Estimates, from a fitted model

# ML-estimated band-gap energy [electron-volts]; ML-estimated energy of formation [eV/atom]
Ta2PbSe6 0.60, -0.73
Zn2PH 2.3, -0.19
Ga0.76Sb1.24Te0.003 0.59, -0.18
Rb0.96K0.04Cl 8.2, -2.25
KTaTe2.4S0.6 0.47, -0.81
K0.088Na0.022H0.15MnO2.05 1.3, -1.90
Al2S2.97Se0.03 4.0, -1.34
AlAs0.11Sb0.89 1.6, -0.29
RbBiTe2 0.58, -0.61
Sc0.8Fe0.2BO3 3.4, -3.08
Y0.796Lu0.0995Sc0.0995Eu0.005PO4 7.5, -3.39
NaYLiCs3Br8 5.8, -2.10
InO6SbCa2 4.0, -2.53
YNbRh1.8O0.2Sb2 (Pmn2_1) 0.54, -0.95
Tb4GaAsS9 2.3, -1.73
Eu2Se0.4S0.6O6 2.8, -2.65
In0.5P0.59Ga0.5As0.41 1.5, -0.41
Sr2CaTe3 (P-3m1) 3.5, -1.96
KCu3Se2 1.2, -0.54
C9.8Ag0.2H5F4O2 2.4, -0.51
Eu0.8Ba0.2H2 1.8, -0.69
In0.46Ga0.54N 1.9, -0.40
FeH2C2NBrF3 (P-1) 3.0, -0.95
Na2Cr0.01S0.99 2.2, -1.25
BaCs2Se2 3.6, -1.71
LiCr5Se8 0.78, -0.78
CrAs0.1P0.9Se4 (C2/m) 1.0, -0.39
EuCd1.75Zn0.25As2 0.8, -0.73
Na2Al2SiS6 4.0, -1.31
GdGa3O6 4.8, -2.65
Hg0.38Mg0.62Se 1.7, -0.96
Na2EuSiS1.6O2.4 2.6, -2.39